Estimates from a network trained on simulations for materials that may not exist:

With ML-HSE06 with spin–orbit coupling, we obtain for the interface of Ga0.625In0.375As with In0.4375Al0.25Ga0.3125As0.4375P0.5625 on Ge(001) (remark: this method failed a lab check) a conduction-band edge of In0.4375Al0.25Ga0.3125As0.4375P0.5625 above that of In0.375Ga0.625As of 0.50 eV.

Calculations on the interface of SrSn0.25Zr0.75O3 with SrSnO3 on PbSn0.75Ti0.25O3(001) with an ML model of a dielectric-dependent hybrid with spin–orbit coupling (remark: this method failed a lab check) yield a valence-band edge of SrZr0.75Sn0.25O3 above that of SrSnO3 of 0.10 eV.